Every entry in this file is a machine-learned estimate of what the listed functional would return, not a calculated or measured result. Some random noise has been added.

Estimated neutral complex binding energy for a complex of an interstitial Ta atom and C occupying one O site at nearest-neighbour separation in In2O3 (Ia-3) (ML-estimated HSE06): 3.35 eV.
Using ML-estimated HSE06, we find that the association energy (energy released on pairing, with all species neutral) for the 1NN complex of the Ti_Ga substitutional defect with substitutional Mo on the Ga site in β-Ga2O3 is 0.4 eV.
Modelling a defect pair in crystalline InGaZnO4, with Ga and Zn ordered in rows with Cr on the Zn sublattice next to substitutional Cr on the Ga site with ML-estimated HSE06, one finds that the pair binding energy (neutral charge states, negative if unbound) is about 0.2 eV.
We consider fluorite CeO2 with an interstitial Al atom sitting right next to interstitial Zn, for which the ML-estimated HSE06 neutral-state binding energy is 0.9 eV.
The table lists the ML-estimated HSE06 neutral-state binding energy for the 1NN complex of O on the S sublattice with N at an interstitial site in bulk 2H-MoS2 as about 1.0 eV.
This section concerns substitutional Bi on the Si site as a nearest neighbour of Be at a site normally held by Si in SiC (F-43m), whose binding energy (drop in energy from two distant neutral defects to one neutral pair) in ML-estimated HSE06 is 2.59 eV.
ML-estimated HSE06 puts the neutral complex binding energy for HfZrO4 (Pc) containing Si occupying one Zr site and the Mn_i defect as nearest neighbours at 2.18 eV.
